| compound | symmetry | method | result |
|---|---|---|---|
| InGa5N4 | C2/m | ML-r2SCAN | plasma energy in r2SCAN 3.45 eV |
| Nb5Ru6Ge | Immm | ML-r2SCAN | plasma frequency 3.00 eV |
| YSi6As4 | P-6m2 | ML-r2SCAN | plasma frequency 2.37 eV |
| HfMnIr2 | Fm-3m | ML-r2SCAN | plasma frequency 3.64 eV |